Estimated by a model fitted to DFT

crystal	symmetry	system	functional	remark	result
wurtzite gallium nitride	P63mc	Hf–O complex (Hf_Ga–O_N)	ML-predicted HSE06 hybrid DFT	-	binding energy E_b (neutral defects, positive = bound) -0.25 eV
baddeleyite-type hafnium oxide	-	Li–Hf complex (Li_Hf–Hf_i)	estimated HSE06 hybrid DFT	-	binding energy E_b (neutral defects, positive = bound) 12.28 eV
quartz (silica)	P3221	N–O complex (N_i–O_i)	ML-estimated HSE06 hybrid DFT	-	binding energy E_b (neutral defects, positive = bound) 2.68 eV
3C-silicon carbide	F-43m	Be–Li complex (Be_C–Li_i)	ML-estimated HSE06 hybrid DFT	-	binding energy E_b (Be_C⁰ + Li_i⁺ -> (Be_C–Li_i)⁺, positive = bound) 0.85 eV
bixbyite indium oxide	-	As–Mo complex (As_O–Mo_In)	ML-estimated HSE06 hybrid DFT	-	binding energy E_b (As_O⁻ + Mo_In²⁺ -> (As_O–Mo_In)⁺, positive = bound) 1.6 eV
α-alumina	-	Zn–Fe complex (Zn_Al–Fe_i)	ML-predicted HSE06 hybrid DFT	shallow levels aren't counted	(+/0) charge transition level above the VBM 3.63 eV